Surrogate-model predictions

P63/mmc Os(10-10) on P-6m2 TaN(10-10) by ML-predicted r²SCAN+rVV10 => work of separation 3.26 J/m^2
cubic YZn(110)/orthorhombic FeAl3Si2(110) stack by ML-predicted r²SCAN+rVV10 => work of separation 2.53 J/m^2